At the ML-r2SCAN with HSE06 band edges level, a Ga-on-Li substitution in LiPaNpO₆ in P-31c, No. 163 (remark: further charges may be stable) shows a (0/−1) CTL above the VBM of 3.2 eV. At the ML-r2SCAN+rVV10 with HSE06 band edges level, interstitial P in KMg2PTe in C2/m (remark: further charges may be stable) shows a (0/−1) CTL above the VBM of 1.3 eV. At the ML-r2SCAN with HSE06 band edges level, a Zr-on-Cd substitution in ordered Cd₀.₂Zn₀.₈Se in R3m, No. 160 (remark: further charges may be stable) shows a (0/−1) CTL above the VBM of 2.3 eV. According to ML-HSE06, a Ni-on-Be substitution in Be₆GeO₈ in Fm-3m, No. 225 (remark: further charges may be stable) has a (0/−1) CTL above the VBM of 5.4 eV. At the ML-r2SCAN with HSE06 band edges level, a Cs-on-Ca substitution in orthorhombic Ca₂Sn (remark: further charges may be stable) shows a (0/−1) CTL above the VBM of 0.0 eV. According to ML-HSE06, Si vacancy in Si31O60(AsO4) in C2 (remark: further charges may be stable) has a (0/−1) CTL above the VBM of 1.2 eV. At the ML-r2SCAN+rVV10 with HSE06 band edges level, Se vacancy in Ge4Se9 in Pca21 (remark: further charges may be stable) shows a (0/−1) CTL above the VBM of 1.9 eV. At the ML-HSE06 level, Li on Be's site in Be2C in Fm-3m (remark: further charges may be stable) shows a (0/−1) CTL above the VBM of 0.0 eV. According to ML-HSE06, a F-on-O substitution in Bi₂(SeO₃)₂(SeO₄) in C2/c, No. 15 (remark: further charges may be stable) has a (0/−1) CTL above the VBM of 3.2 eV. At the ML-DD-RSH-CAM level, a Ho-on-Te substitution in TeO₂ in P2₁2₁2₁, No. 19 (remark: further charges may be stable; 4f levels left out) shows a (0/−1) CTL above the VBM of 1.4 eV. According to ML-DD-RSH-CAM, a Li-on-Mg substitution in Ca₅MgTe₆ in C2/m, No. 12 (remark: further charges may be stable) has a (0/−1) CTL above the VBM of 0.0 eV. According to ML-r2SCAN with HSE06 band edges, Ag on Bi's site in AgBiSe2 in R-3m (remark: further charges may be stable) has a (0/−1) CTL above the VBM of 0.0 eV. At the ML-r2SCAN with HSE06 band edges level, Li on Sr's site in SrCaZnP2 in Cmc21 (remark: further charges may be stable) shows a (0/−1) CTL above the VBM of 0.0 eV. At the ML-HSE06 level, a Ni self-interstitial in K₆Ni₃Sb₂P₄ in Cmcm, No. 63 (remark: further charges may be stable) shows a (0/−1) CTL above the VBM of 1.1 eV. According to ML-r2SCAN with HSE06 band edges, a Sm-on-Ca substitution in CaF₂ in Pnma, No. 62 (remark: further charges may be stable; 4f levels left out) has a (0/−1) CTL above the VBM of 8.9 eV. According to ML-DD-RSH-CAM, a Si-on-As substitution in BeZnGe₂As₄ in I-4, No. 82 (remark: further charges may be stable) has a (0/−1) CTL above the VBM of 0.1 eV. At the ML-r2SCAN+rVV10 with HSE06 band edges level, Li on Zn's site in LiZn2AlTe4 in I-42m (remark: further charges may be stable) shows a (0/−1) CTL above the VBM of 0.2 eV. At the ML-r2SCAN+rVV10 with HSE06 band edges level, a Si-on-P substitution in CuP₁₀ in P-1, No. 2 (remark: further charges may be stable) shows a (0/−1) CTL above the VBM of 0.5 eV. At the ML-r2SCAN+rVV10 with HSE06 band edges level, Cr on Nb's site in Au3NbTe4 in P-43m (remark: further charges may be stable) shows a (0/−1) CTL above the VBM of 0.5 eV. According to ML-HSE06, a missing Ba atom in Ba₄Zr₃O₁₀ in I4/mmm, No. 139 (remark: further charges may be stable) has a (0/−1) CTL above the VBM of 0.7 eV. According to ML-HSE06, a Cl-on-Se substitution in La₂Li₂O₂TeSe in P4mm, No. 99 (remark: further charges may be stable) has a (0/−1) CTL above the VBM of 3.1 eV. According to ML-r2SCAN+rVV10 with HSE06 band edges, an Au-on-Rb antisite defect in Rb₃KAu₂As₂ in Pm, No. 6 (remark: further charges may be stable) has a (0/−1) CTL above the VBM of 1.3 eV. At the ML-HSE06 level, a Cu-on-F antisite defect in BaPbCu₂F₈ in I422, No. 97 (remark: further charges may be stable) shows a (0/−1) CTL above the VBM of 3.8 eV. At the ML-DD-RSH-CAM level, a N-on-S substitution in NbS₃ in P-1, No. 2 (remark: further charges may be stable) shows a (0/−1) CTL above the VBM of 1.0 eV.